ML estimates.

ML-r²SCAN+U run on hexagonal RhGa2Cu3O6 (space group #193), pair of Cu_Rh and Rh_Cu antisite defects, charge: 0 finished: formation energy of a pair of neighbouring anti-site defects = 1.64 eV